Crystal & Symmetry & Case & Method & Result \\
\hline
Y$_4$Te$_3$S$_2$(10$\bar{1}$0) slab & P6$_3$mc & - & ML-r2SCAN & work function φ 3.7 eV \\
Ta2V4O15 & P41212 & (201) surface & ML-r²SCAN+rVV10 & surface energy 0.9 J/m² \\